Predictions of a model fitted to DFT for known or invented materials (not simulated directly):

1. AuCs<sub>2</sub>In<sub>11</sub>Rb<sub>6</sub> (space group R-3c), temperature: 300: ML-r2SCAN meta-GGA isotopically pure average lattice thermal conductivity at 300 K (r2SCAN, BTE) 0.240 W/(m·K)
2. Al<sub>2</sub>CdP<sub>4</sub>Sn (space group I-4), temperature: 300: ML-r2SCAN meta-GGA isotopically pure average lattice thermal conductivity at 300 K (r2SCAN, BTE) 20.7 W/(m·K)
3. AgLuMg<sub>4</sub>Se<sub>6</sub> (space group Fddd), temperature: 300: ML-r2SCAN meta-GGA isotopically pure average lattice thermal conductivity at 300 K (r2SCAN, BTE) 1.29 W/(m·K)
4. Na3Yb2AgF13 (space group Fddd), at 300 K: ML-r2SCAN meta-GGA lattice thermal conductivity κ<sub>pure</sub> of isotopically pure material 1.49 W/(m·K)
5. AsSbSr<sub>3</sub> (space group P2<sub>1</sub>/c), temperature: 300: ML-r²SCAN+rVV10 isotopically pure average lattice thermal conductivity at 300 K (r2SCAN, BTE) 0.98 W/(m·K)
6. O<sub>12</sub>P<sub>5</sub>Y<sub>3</sub> (space group I-43m), evaluated at temperature T = 300 K: ML-r2SCAN meta-GGA lattice thermal conductivity κ<sub>pure</sub> of isotopically pure material 2.37 W/(m·K)
7. ordered Zr<sub>0.4</sub>Ti<sub>0.6</sub>GeO<sub>3</sub> (space group Pmm2), evaluated at temperature T = 300 K: ML-r2SCAN meta-GGA lattice thermal conductivity κ<sub>pure</sub> of isotopically pure material 4.0 W/(m·K)
8. Ce<sub>2</sub>Ge<sub>3</sub>O<sub>16</sub>Pb<sub>3</sub> (space group P1): ML-r2SCAN meta-GGA isotopically pure average lattice thermal conductivity at 300 K (r2SCAN, BTE) 2.59 W/(m·K)
9. BaCa2Zr2O7 (space group Imm2), at 300 K: ML-r2SCAN meta-GGA lattice thermal conductivity κ<sub>pure</sub> of isotopically pure material 2.67 W/(m·K)
10. Mn2V3Ag3F22 (space group P21/c), at 300 K: ML-r²SCAN+U lattice thermal conductivity κ<sub>pure</sub> of isotopically pure material 0.72 W/(m·K)
11. YCd2Cr3S8 (space group R-3m), at 300 K: ML-r2SCAN meta-GGA lattice thermal conductivity κ<sub>pure</sub> of isotopically pure material 8.4 W/(m·K)
12. Er<sub>2</sub>MnS<sub>2</sub>Se<sub>2</sub> (space group F-43m), evaluated at temperature T = 300 K: ML-r2SCAN meta-GGA lattice thermal conductivity κ<sub>pure</sub> of isotopically pure material 5.4 W/(m·K)
13. AgCsTe<sub>3</sub>Zr (space group P2<sub>1</sub>/m): ML-r²SCAN+rVV10 isotopically pure average lattice thermal conductivity at 300 K (r2SCAN, BTE) 0.93 W/(m·K)
14. Ga<sub>2</sub>MgS<sub>4</sub> (space group Fd-3m), evaluated at temperature T = 300 K: ML-r2SCAN meta-GGA lattice thermal conductivity κ<sub>pure</sub> of isotopically pure material 4.6 W/(m·K)
15. AgCs<sub>2</sub>H<sub>6</sub>Ir (space group P-3m1), temperature: 300: ML-r²SCAN+rVV10 isotopically pure average lattice thermal conductivity at 300 K (r2SCAN, BTE) 1.93 W/(m·K)
16. CaO<sub>2</sub>Zn (space group P3m1): ML-r2SCAN meta-GGA isotopically pure average lattice thermal conductivity at 300 K (r2SCAN, BTE) 11.6 W/(m·K)
17. BeMg<sub>2</sub>N<sub>2</sub> (space group I4/mmm): ML-r2SCAN meta-GGA isotopically pure average lattice thermal conductivity at 300 K (r2SCAN, BTE) 33 W/(m·K)
18. MgSi5P2 (space group Pc), temperature: 300: ML-r2SCAN meta-GGA isotopically pure average lattice thermal conductivity at 300 K (r2SCAN, BTE) 17.2 W/(m·K)
19. MoSeTe (space group P-3m1), temperature: 300: ML-r²SCAN+rVV10 isotopically pure average lattice thermal conductivity at 300 K (r2SCAN, BTE) 24.6 W/(m·K)
20. ZnTlAlSiAs4 (space group I-4), temperature: 300: ML-r²SCAN+rVV10 isotopically pure average lattice thermal conductivity at 300 K (r2SCAN, BTE) 10.3 W/(m·K)
21. CsAlGa4TeSe5 (space group Cmm2): ML-r2SCAN meta-GGA isotopically pure average lattice thermal conductivity at 300 K (r2SCAN, BTE) 1.72 W/(m·K)
22. BeCo<sub>8</sub>Nb<sub>8</sub>O<sub>48</sub>Sr<sub>15</sub> (space group P1), evaluated at temperature T = 300 K: ML-r²SCAN+U lattice thermal conductivity κ<sub>pure</sub> of isotopically pure material 3.4 W/(m·K)
23. AsMnSe<sub>3</sub> (space group C2/m): ML-r2SCAN meta-GGA isotopically pure average lattice thermal conductivity at 300 K (r2SCAN, BTE) 2.18 W/(m·K)
24. Al31ReO48 (space group R3), at 300 K: ML-r2SCAN meta-GGA lattice thermal conductivity κ<sub>pure</sub> of isotopically pure material 14.5 W/(m·K)